Approximate values from a learned model for real and hypothetical materials (not calculations)

## C17H13BrClBO in P-1
ML-DFT-HSE06 results
estimated Eg: 3.15 eV

## As4Be7Ge8HgP12 in P1
ML-DFT-HSE06 results
estimated Eg: 1.44 eV

## BO4V in I41md
ML-DFT-HSE06 results
estimated Eg: 2.29 eV

## BrLuO9Tm4Zr in P21/c
ML-DFT-HSE06 results
remark: 4f levels left out
estimated Eg: 5.13 eV